Approximate values from a learned model for real and hypothetical materials.

ML-r²SCAN run on Hf3Ti4C3 (space group Fddd) finished: predicted E_g = 0.00 eV
ML-GGA-PBEsol run on Hf2TiAlC (space group P4/mmm) finished: predicted E_g = 0.00 eV
ML-r²SCAN run on MoRh2Au2 (space group P3m1) finished: predicted E_g = 0.00 eV
ML-r2SCAN+rVV10 run on RbAg6Te2 (space group P4/mmm) finished: predicted E_g = 0.00 eV
ML-r2SCAN+rVV10 run on ZrTa2Ga4 (space group I4/mmm) finished: predicted E_g = 0.00 eV
ML-r²SCAN run on Sr2Ni2Si (space group C2/m) finished: predicted E_g = 0.00 eV
ML-r²SCAN run on Sc7Al7V14Zn4Ni3 (space group Pmmm) finished: predicted E_g = 0.00 eV
ML-r2SCAN+U run on Sr7MgNi4Fe4O24 (space group R3m) finished: predicted E_g = 0.00 eV